Learned estimates of DFT results.

Q: What does ML-r²SCAN give for Zn2GaPN4(311) surface in Pc, #7?
A: The VBM depth below vacuum is 5.36 eV.

Q: What does ML-BEEF-vdW, on RPBE's structures give for LaHf2Ni9(11-20) surface in R-3m, #166?
A: The BEEF-vdW adsorption energy of CO is -2.13 eV.